Machine-learning estimates, not calculations

formula	space group	case	theory	result
Si	-	Ni-H pair (Ni$_\text{i}$–H$_\text{i}$)	ML-HSE06	binding energy ((H$_\text{i}$–Ni$_\text{i}$)$^{+1}$ formed from H$_\text{i}^{+1}$ + Ni$_\text{i}^{0}$, positive means attraction) 0.26 eV
ordered Hf$_{0.5}$Zr$_{0.5}$O$_2$	Pc, monoclinic	Sb-C pair (Sb$_\text{Zr}$–C$_\text{O}$), ordered alloy structure	surrogate HSE06	binding energy (neutral pair from neutral constituents, positive means attraction) 2.54 eV
β-Ga$_2$O$_3$	C2/m, monoclinic	N-La pair (N$_\text{O}$–La$_\text{Ga}$)	ML-HSE06	binding energy ((La$_\text{Ga}$–N$_\text{O}$)$^{-1}$ formed from La$_\text{Ga}^{0}$ + N$_\text{O}^{-1}$, positive means attraction) -0.33 eV
zinc-blende ZnS	-	Na-Nb pair (Na$_\text{i}$–Nb$_\text{Zn}$)	estimated HSE06	binding energy ((Nb$_\text{Zn}$–Na$_\text{i}$)$^{0}$ formed from Nb$_\text{Zn}^{-1}$ + Na$_\text{i}^{+1}$, positive means attraction) 0.72 eV
AlN	-	Sn-Ge pair (Sn$_\text{Al}$–Ge$_\text{Al}$)	estimated HSE06	binding energy ((Ge$_\text{Al}$–Sn$_\text{Al}$)$^{+2}$ formed from Ge$_\text{Al}^{+1}$ + Sn$_\text{Al}^{+1}$, positive means attraction) -0.55 eV
cubic Sc2O3	Ia-3	Mg on Sc's site next to Na on Sc's site	estimated HSE06	binding energy ((Mg$_\text{Sc}$–Na$_\text{Sc}$)$^{0}$ formed from Mg$_\text{Sc}^{0}$ + Na$_\text{Sc}^{0}$, positive means attraction) 0.85 eV
diamond-cubic Ge	Fd-3m	In on Ge's site next to interstitial Cr	estimated HSE06	binding energy ((In$_\text{Ge}$–Cr$_\text{i}$)$^{0}$ formed from In$_\text{Ge}^{-1}$ + Cr$_\text{i}^{+1}$, positive means attraction) 0.52 eV
monoclinic HfO2	P21/c	Sc on Hf's site next to Si on O's site	ML-estimated HSE06	binding energy ((Sc$_\text{Hf}$–Si$_\text{O}$)$^{+1}$ formed from Sc$_\text{Hf}^{-1}$ + Si$_\text{O}^{+2}$, positive means attraction) 1.18 eV
baddeleyite (ZrO$_2$)	-	Be-Cl pair (Be$_\text{i}$–Cl$_\text{O}$)	ML-HSE06	binding energy ((Cl$_\text{O}$–Be$_\text{i}$)$^{-2}$ formed from Cl$_\text{O}^{-1}$ + Be$_\text{i}^{-1}$, positive means attraction) 0.55 eV
wurtzite GaN	P63mc	Sr on Ga's site next to interstitial H	estimated HSE06	binding energy ((Sr$_\text{Ga}$–H$_\text{i}$)$^{0}$ formed from Sr$_\text{Ga}^{-1}$ + H$_\text{i}^{+1}$, positive means attraction) 1.46 eV
α-Al$_2$O$_3$	-	Ga-Fe pair (Ga$_\text{Al}$–Fe$_\text{Al}$)	ML-predicted HSE06	binding energy ((Fe$_\text{Al}$–Ga$_\text{Al}$)$^{+2}$ formed from Fe$_\text{Al}^{+2}$ + Ga$_\text{Al}^{0}$, positive means attraction) -0.02 eV
2H-WS$_2$	-	Mg-Ga pair (Mg$_\text{W}$–Ga$_\text{W}$)	estimated HSE06	binding energy ((Ga$_\text{W}$–Mg$_\text{W}$)$^{-3}$ formed from Ga$_\text{W}^{-1}$ + Mg$_\text{W}^{-2}$, positive means attraction) -0.3 eV
diamond (C)	-	Fe-S pair (Fe$_\text{i}$–S$_\text{C}$)	ML-predicted HSE06	binding energy ((S$_\text{C}$–Fe$_\text{i}$)$^{-2}$ formed from S$_\text{C}^{-1}$ + Fe$_\text{i}^{-1}$, positive means attraction) 2.82 eV
tetragonal GeO$_2$	-	Li-N pair (Li$_\text{i}$–N$_\text{O}$)	ML-HSE06	binding energy ((N$_\text{O}$–Li$_\text{i}$)$^{+1}$ formed from N$_\text{O}^{0}$ + Li$_\text{i}^{+1}$, positive means attraction) 0.01 eV
GaAs	-	O-O pair (O$_\text{As}$–O$_\text{As}$)	estimated HSE06	binding energy ((O$_\text{As}$–O$_\text{As}$)$^{0}$ formed from O$_\text{As}^{-1}$ + O$_\text{As}^{+1}$, positive means attraction) 1.15 eV
ZnTe	-	Mn-Cl pair (Mn$_\text{Zn}$–Cl$_\text{Te}$)	ML-estimated HSE06	binding energy (neutral pair from neutral constituents, positive means attraction) 1.78 eV